Estimated by a model fitted to DFT

We ran ML-r²SCAN+rVV10 on B₆P(0001) (R-3m) covered by Pt₂Si₃(0001) (P6₃/mmc) (remark: this method failed a lab check: work of separation) and found that its interface separation energy is 3.18 J/m².

We ran ML-r²SCAN+rVV10 on GaN(110) (F-43m) covered by ThGe(100) (Fm-3m) (remark: this method failed a lab check: work of separation) and found that its interface separation energy is 1.86 J/m².

We ran ML-r²SCAN+rVV10 on Ta(110) on top of K-terminated cubic perovskite-type KMgF₃(001) (remark: this method failed a lab check: a work of adhesion's change between two substrates) and found that its work of interfacial separation per unit area is 0.44 J/m².

When TaTe₄(100) (P4/mcc) covered by InBi(001) (P4/nmm) is calculated with ML-r²SCAN+rVV10, the interface separation energy is 0.39 J/m².

When Cmcm Sr2Ta2O7(010) on Pnma LaLuO3(001) is calculated with ML-r²SCAN+rVV10, the interface separation energy is 1.39 J/m².

When Mg(0001) on top of rock salt-type HfN(110) is calculated with ML-r²SCAN+rVV10 (remark: this method has passed no lab check, and failed one on pairs that react), the work of interfacial separation per unit area is 2.22 J/m².

When InGaP₂(001) (P-4m2) [zincblende (100)] covered by Ti₃AlC(100) (Pm-3m) is calculated with ML-r²SCAN+rVV10 (remark: this method failed a lab check: work of separation), the interface separation energy is 2.76 J/m².

We ran ML-r²SCAN+rVV10 on BaTiO₃(100) (P4mm) covered by CrO₂(100) (P4₂/mnm) (remark: this method failed a lab check: work of separation) and found that its interface separation energy is 1.74 J/m².